Estimated by a model fitted to DFT

| formula | symmetry | case | functional | result |
|---|---|---|---|---|
| m-ZrO2 | - | La replacing a Zr atom next to an extra, interstitial Cl atom | ML-HSE06 | binding energy at E_F = mid-gap 0.54 eV |
| α-quartz GeO2 | P3121 | Ga on Ge's site next to Y on Ge's site | ML-estimated HSE06 | binding energy (positive if they attract) (Fermi level at mid-gap) -0.31 eV |
| HfZrO4 | - | Cr_int in the +1 charge state, ordered ferroelectric | ML-predicted HSE06 | migration energy 2.2 eV |
| zinc-blende SiGe | - | B_Ge-O_Ge pair, an ordered alloy | estimated HSE06 | Fermi-level-dependent binding energy at the valence band's top 0.55 eV |